SrGdSi4N7 [P63mc] | ML-GW (G₀W₀@r2SCAN) | estimated band gap: 4.7 eV
Ag1 Ba1 N1 [C2/m, #12] | ML-HSE06 | estimated band gap: 0.0 eV